Estimated by a model fitted to DFT

ML-predicted r²SCAN+rVV10 run on La(0001) [P6₃/mmc]/Nb(110) [Im-3m] stack finished: work of separation = 2.73 J/m²
ML-predicted r²SCAN+rVV10 run on GaAs(110) [F-43m]/ScAlN₂(010) [Pmc2₁] [wurtzite (10-10)] stack finished: work of separation = 1.31 J/m²
ML-predicted r²SCAN+rVV10 run on FeGa₃(001) [P4₂/mnm]/CuGaO₂(01-12) [R-3m] stack finished: work of separation = 1.16 J/m²
ML-predicted r²SCAN+rVV10 run on Fm-3m NiSi2(111) on Pm-3m NbRh3(100) finished: work of separation = 4.34 J/m²
ML-predicted r²SCAN+rVV10 run on ThRh₃(100) [Pm-3m]/Nb₅B₆(010) [Cmmm] stack finished: work of separation = 5.86 J/m²
ML-predicted r²SCAN+rVV10 run on I-42d CuAlSe2(110) on R-3m MgCN2(01-12) finished: work of separation = 0.26 J/m²
ML-predicted r²SCAN+rVV10 run on MoSi₂(001) [I4/mmm]/ZnSb₂O₆(100) [P4₂/mnm] stack (remark: this method failed a lab check: work of separation) finished: work of separation = 2.91 J/m²
ML-predicted r²SCAN+rVV10 run on Ag₂BaSnS₄(001) [I222]/BaTe(100) [Fm-3m] stack finished: work of separation = 0.6 J/m²
ML-predicted r²SCAN+rVV10 run on Nb₄O₅(101) [P4₂/nmc]/Nb₄N₅(100) [I4/m] stack finished: work of separation = 2.88 J/m²
ML-predicted r²SCAN+rVV10 run on Fm-3m Ca(111) on Fm-3m VN(100) finished: work of separation = 1.43 J/m²
ML-predicted r²SCAN+rVV10 run on Li(110)–VN(001) interface (remark: this method has passed no lab check, and failed one on pairs that react) finished: work of separation = 1.89 J/m²
ML-predicted r²SCAN+rVV10 run on Ni(111)–Mo₂C(101) interface (remark: this method has passed no lab check, and failed one on pairs that react) finished: work of separation = 4.12 J/m²
ML-predicted r²SCAN+rVV10 run on RuSb₂(110) [Pnnm]/SrZnO₂(001) [Pnma] stack finished: work of separation = 0.85 J/m²
ML-predicted r²SCAN+rVV10 run on Fd-3m Si(100) on I-42d MgGeAs2(001) finished: work of separation = 1.64 J/m²
ML-predicted r²SCAN+rVV10 run on FeAl₆(100) [Cmcm]/Re(10-11) [P6₃/mmc] stack finished: work of separation = 4.6 J/m²
ML-predicted r²SCAN+rVV10 run on Fd-3m ZrW2(111) on Cmcm ScSi(010) finished: work of separation = 3.55 J/m²
ML-predicted r²SCAN+rVV10 run on TiSi(110) [Pnma]/WO₃(001) [P4/nmm] stack (remark: this method failed a lab check: work of separation) finished: work of separation = 1.6 J/m²
ML-predicted r²SCAN+rVV10 run on ZnO(11-20) [P6₃mc]/LiAlSi(110) [F-43m] stack finished: work of separation = 1.47 J/m²
ML-predicted r²SCAN+rVV10 run on Pnma PtGe(011) on Pnnm Ti2Se(010) finished: work of separation = 2.89 J/m²
ML-predicted r²SCAN+rVV10 run on SrGa₄(103) [I4/mmm]/MoC(10-10) [P-6m2] stack finished: work of separation = 2.32 J/m²
ML-predicted r²SCAN+rVV10 run on AlTi₄N₃(0001) [P6₃/mmc]/Co(10-10) [P6₃/mmc] stack finished: work of separation = 5.31 J/m²
ML-predicted r²SCAN+rVV10 run on InBi(001) [P4/nmm]/AuSn₄(001) [Ccce] stack finished: work of separation = 0.58 J/m²
ML-predicted r²SCAN+rVV10 run on Fd-3m NdPt2(100) on Fm-3m Cs2TeBr6(100) (remark: this method failed a lab check: work of separation) finished: work of separation = 1.07 J/m²
ML-predicted r²SCAN+rVV10 run on ErMg(100) [Pm-3m]/NbC(100) [Fm-3m] stack finished: work of separation = 2.52 J/m²
ML-predicted r²SCAN+rVV10 run on P63/mcm Mn5Ge3(10-10) on R-3c AlF3(01-12) (remark: this method failed a lab check: work of separation) finished: work of separation = 0.52 J/m²
ML-predicted r²SCAN+rVV10 run on MgAs₄(101) [P4₁2₁2]/GaN(11-20) [P6₃mc] stack finished: work of separation = 1.08 J/m²
ML-predicted r²SCAN+rVV10 run on TiAl₃(101) [I4/mmm]/AgGaTe₂(110) [I-42d] stack (remark: this method failed a lab check: work of separation) finished: work of separation = 1.87 J/m²
ML-predicted r²SCAN+rVV10 run on V₂AlC(0001) [P6₃/mmc]/La(100) [Fm-3m] stack finished: work of separation = 2.96 J/m²
ML-predicted r²SCAN+rVV10 run on ErMg(110) [Pm-3m]/Mo₅Si₃(101) [I4/mcm] stack finished: work of separation = 3.18 J/m²
ML-predicted r²SCAN+rVV10 run on Co₂AlSi₂(0001) [P-3m1]/Co(111) [Fm-3m] stack finished: work of separation = 3.78 J/m²
ML-predicted r²SCAN+rVV10 run on Ti₃InN(100) [Pm-3m]/KTaO₃(110) [Pm-3m] stack (remark: this method failed a lab check: work of separation) finished: work of separation = 1.76 J/m²
ML-predicted r²SCAN+rVV10 run on Co(0001)–V₂C(111) interface (remark: this method has passed no lab check, and failed one on pairs that react) finished: work of separation = 3.9 J/m²